cattierite (cobalt disulphide), (100) surface plane, from the bulk band edges
functional: ML-r²SCAN
conduction band minimum below the vacuum level: 4.38 eV

triclinic C12H14O16Ba3(001) slab (P-1), from the bulk band edges
functional: ML-r2SCAN+rVV10
conduction band minimum below the vacuum level: 1.03 eV

tetragonal KMgNpBiSe5(103) slab (P43212), from the bulk band edges
functional: ML-r2SCAN+rVV10
conduction band minimum below the vacuum level: 4.11 eV

orthorhombic cadmium orthogermanate(101) slab (Fddd), from the bulk band edges
functional: ML-HSE06
conduction band minimum below the vacuum level: 3.95 eV